Neural-network predictions for real and hypothetical materials (not first-principles results):

We ran ML-r2SCAN+rVV10 on Zr2Ni2Cu [Immm] and found that its shear modulus is 48.7 GPa.

We ran an ML model of a dielectric-dependent hybrid with spin–orbit coupling on the PbZrO3/SrTi0.25Zr0.75O3 heterojunction on a (001) Sr0.5Pb0.5ZrO3 substrate (remark: this method failed a lab check) and found that its electron barrier from the first layer into the second is 0.12 eV.